{"formula": "amorphous TiSiON (19.1 at.% Ti, 17 at.% Si, 47.3 at.% O and 16.6 at.% N)", "xc": "ML-DFT-r2SCAN", "remark": "a learned potential made the glass", "estimated Eg (with band tails) [eV]": 2.01}
{"formula": "amorphous S-Sb-As-Te (14 at.% Sb, 13 at.% As and 11 at.% Te, balance S)", "xc": "ML-r2SCAN+D3", "remark": "a learned potential made the glass", "estimated gap without tail states [eV]": 1.47}
{"formula": "amorphous Y55Si38Ti7 oxynitride with 26% N", "xc": "ML-DFT-r2SCAN", "remark": "a learned potential made the glass", "estimated Eg (with band tails) [eV]": 2.82}
{"formula": "amorphous SiAlScON (29.8 at.% Si, 5.4 at.% Al, 3.5 at.% Sc, 38 at.% O and 23.3 at.% N)", "xc": "ML-DFT-r2SCAN", "remark": "a learned potential made the glass", "estimated Eg (with band tails) [eV]": 3.13}
{"formula": "amorphous AlSiYON (23.4 at.% Al, 13.4 at.% Si, 1.5 at.% Y, 56.8 at.% O and 4.9 at.% N)", "xc": "ML-DFT-HSE06", "remark": "a learned potential made the glass", "estimated Eg (with band tails) [eV]": 4.82}
{"formula": "amorphous As74La26 oxide", "xc": "ML-DFT-r2SCAN", "remark": "a learned potential made the glass", "estimated Eg (with band tails) [eV]": 3.53}
{"formula": "amorphous Ge45S46Se9", "xc": "ML-DFT-HSE06", "remark": "a learned potential made the glass", "estimated gap without tail states [eV]": 2.27}
{"formula": "amorphous tantalum silicon aluminum oxide (Si/(Ta+Si+Al) = 0.36, Al/(Ta+Si+Al) = 0.18)", "xc": "ML-DFT-r2SCAN", "remark": "a learned potential made the glass", "estimated Eg (with band tails) [eV]": 3.75}
{"formula": "amorphous SiTiON (29.9 at.% Si, 4.5 at.% Ti, 59.8 at.% O and 5.9 at.% N)", "xc": "ML-DFT-HSE06", "remark": "a learned potential made the glass", "estimated Eg (with band tails) [eV]": 3.81}
{"formula": "amorphous As-Se-Sb (43 at.% Se and 12 at.% Sb, balance As)", "xc": "ML-r2SCAN+D3", "remark": "a learned potential made the glass", "estimated gap without tail states [eV]": 1.49}
{"formula": "amorphous aluminum lanthanum silicon yttrium oxide (La/(Al+La+Si+Y) = 0.35, Si/(Al+La+Si+Y) = 0.12, Y/(Al+La+Si+Y) = 0.04)", "xc": "ML-DFT-HSE06", "remark": "a learned potential made the glass", "estimated Eg (with band tails) [eV]": 5.37}
{"formula": "amorphous As-Si (27 at.% Si, balance As)", "xc": "ML-r2SCAN+D3", "remark": "a learned potential made the glass", "estimated gap without tail states [eV]": 1.57}